Properties predicted by machine learning (not simulated directly):

* amorphous As85W15 oxide: ML-r2SCAN+rVV10 (remark: a learned potential made the glass) mass per unit volume 4.5 g cm⁻³
* ScAl7V18Co4Ge3 (P42/n): ML-r2SCAN meta-GGA ħω_p 1.6 eV